Output of a DFT surrogate for real and hypothetical materials (not simulated directly):

CsSc5Te8 in C2/m was studied in ML-r²SCAN, where its conduction-band effective mass equals 0.8 m0.